Sc3Pt2Ga (space group P4/mmm)
functional: ML-DFT (r2SCAN)
shear modulus: 46 GPa

P6/mmm ThIr5(10-10) on C2/c ZnSiO3(110)
functional: ML-r²SCAN+rVV10
remark: this method failed a lab check
work of separation: 1.9 J/m²

Ba3Y2WO9 (space group Immm)
functional: ML-DFT (r2SCAN)
static dielectric constant: 37

Y₄ZnNi₃PtRh₃ (space group Cm)
functional: ML-DFT (r2SCAN)
resistivity at 300 K: 43 μΩ cm

CaIrZnSn(001) surface (space group Amm2)
functional: ML-DFT (r2SCAN)
adsorption energy of S by r2SCAN: -2.2 eV

Sb₄MoWO₁₂ (space group C2/c)
functional: ML-r²SCAN+U
remark: without LO-TO splitting
highest zone-center phonon frequency: 993 cm⁻¹

BaPdSc₂O₆ (space group P-31m)
functional: ML-r²SCAN+rVV10
estimated band gap: 2.4 eV

La₄SrTe₂Se (space group P2/m)
functional: ML-r²SCAN+rVV10
shear modulus: 25 GPa

N in Cu at 700 K
functional: ML-DFT (r2SCAN)
free energy of segregation to grain boundaries: -0.6 eV

Sc₃TlCu₂S₆ (space group P-42₁m)
functional: ML-r²SCAN+rVV10
formation energy: -1.5 eV per atom

Hg(AsF₆)F(110) surface (space group P2₁/c), from the bulk band edges
functional: ML-hybrid DFT (HSE06)
ionization potential: 10.9 eV

Sc₃Pb in contact with amorphous zirconia
functional: ML-DFT (r2SCAN)
remark: a learned potential made the glass; this method failed a lab check
effective work function: 3.6 eV

β-Al₁.₅In₀.₅O₃/β-Al₀.₅In₀.₅GaO₃ heterojunction, strained to β-Al₀.₂₅Ga₁.₇₅O₃ (010)
functional: an ML model of a dielectric-dependent hybrid + SOC
remark: this method failed a lab check
electron barrier from the first layer into the second: -0.9 eV

SrCr₂(P₂O₇)₂ (space group P-1)
functional: ML-r²SCAN+U and HSE06
static dielectric constant: 8

Zn₅CoAg₃Pt₃ (space group I-4)
functional: ML-DFT (r2SCAN)
formation energy: -0.2 eV per atom

Sb₂TeS₂ (space group R-3m)
functional: ML-r²SCAN+rVV10
formation energy: -0.2 eV per atom